Surrogate-model predictions

ML-hybrid DFT (HSE06) gives the oxygen-nitrogen pair (O_C–N_C) in cubic diamond (carbon) (remark: shallow levels aren't counted) a transition level ε(−1/0) measured from the VBM of 3.42 eV. surrogate hybrid DFT (HSE06) gives the iron-iron pair (Fe_Al–Fe_Al) in aluminium nitride a pairing energy (neutral defects, positive = bound) of 0.2 eV. surrogate hybrid DFT (HSE06) gives the copper-chromium pair (Cu_i–Cr_i) in monoclinic hafnium dioxide (space group #14) a pairing energy (EF = Ev + Eg/2, positive = bound) of 0.16 eV. estimated hybrid DFT (HSE06) predicts that the strontium-silicon pair (Sr_Sn–Si_O) in tetragonal tin(II) oxide has a pairing energy (Si_O^0 + Sr_Sn^0 ⇌ (Si_O–Sr_Sn)^0, positive = bound) of -0.02 eV. ML-DFT (r2SCAN) gives platinum diffusing interstitially in rhombohedral lanthanum aluminum oxide (space group #167) (charge state 0) a migration barrier of 1.47 eV. ML-hybrid DFT (HSE06) gives the nitrogen-scandium pair (N_i–Sc_Ga) in gallium mononitride a pairing energy (Sc_Ga^0 + N_i^-1 ⇌ (Sc_Ga–N_i)^-1, positive = bound) of 0.68 eV. ML-estimated hybrid DFT (HSE06) gives the cobalt-carbon pair (Co_i–C_Si) in elemental silicon a pairing energy (C_Si^0 + Co_i^+1 ⇌ (C_Si–Co_i)^+1, positive = bound) of -0.11 eV. ML-hybrid DFT (HSE06) predicts that the oxygen-fluorine pair (O_i–F_i) in c-indium sesquioxide (remark: shallow levels aren't counted) has a transition level ε(−1/0) measured from the VBM of 1.52 eV. ML-predicted hybrid DFT (HSE06) predicts that the carbon-phosphorus pair (C_i–P_W) in 2H-tungsten(IV) selenide (remark: shallow levels aren't counted) has a transition level ε(0/+1) measured from the VBM of 1.3 eV. ML-hybrid DFT (HSE06) predicts that the vacancy-silicon pair (v_Be–Si_Be) in wurtzite beryllium monoxide (space group #186) has a pairing energy (Si_Be^-2 + v_Be^-2 ⇌ (Si_Be–v_Be)^-4, positive = bound) of -1.02 eV. ML-predicted hybrid DFT (HSE06) gives the oxygen-fluorine pair (O_As–F_As) in gallium monoarsenide (remark: shallow levels aren't counted) a transition level ε(+1/+3) measured from the VBM of 0.28 eV. ML-estimated hybrid DFT (HSE06) predicts that the hydrogen-yttrium pair (H_i–Y_Si) in alpha-quartz silicon(IV) oxide has a pairing energy (neutral defects, positive = bound) of 5.91 eV.